Learned estimates of DFT results (not simulated directly):

- rhombohedral silver (R-3m), dilute Fe impurity: ML-r2SCAN+rVV10 heat of solution with respect to the pure elemental solute 1.25 eV
- tetragonal Rb4RuS4 (I4/m): ML-HSE06 predicted bandgap energy 1.19 eV
- tetragonal Zr3SiO8 (I-42m): ML-r²SCAN (remark: without LO-TO splitting) highest-frequency Γ mode without LO–TO splitting 846 cm^-1
- O-terminated diamond(001)–V3Ir interface: ML-r2SCAN with HSE06 band edges (remark: this method failed a lab check) Φ_Bn 3.08 eV
- rhombohedral nickel bromide (10-11) surface (R-3m), from the bulk band edges: ML-r2SCAN+U+rVV10 ionization potential 7.32 eV
- orthorhombic Sr3Mn13GaGe5 (Imm2), neutral strontium vacancy, Sr-rich conditions: ML-r²SCAN defect formation energy 2.38 eV
- barium selenide (100) on a gallium selenide (0001) [P6_3/mmc] substrate, fit 2: ML-r2SCAN+rVV10 (remark: this method failed a lab check) W_sep 0.28 J/m2
- triclinic Hf6TiGeO16 (P-1): ML-PBE0 static dielectric constant 21.7
- BaAg2SnSe4 (I222), Pd on Ba's site, in the growth that favours it most: ML-r2SCAN with HSE06 band edges (remark: further charges may be stable) E_form (E_F at midgap) 0.71 eV
- Si0.25Ge0.75/In0.6875Al0.3125P on InP(110): ML-HSE06+SOC (remark: this method failed a lab check) barrier height for holes going from the first layer to the second layer 0.99 eV
- tetragonal Sr4AgSn3 (P4/mmm): ML-r²SCAN unscreened plasma frequency 3.54 eV
- Al0.4375Ga0.5625As0.25P0.75–gallium phosphide heterointerface on Al0.75Ga0.25P(001): ML-HSE06+SOC (remark: this method failed a lab check) barrier height for holes going from the first layer to the second layer -0.07 eV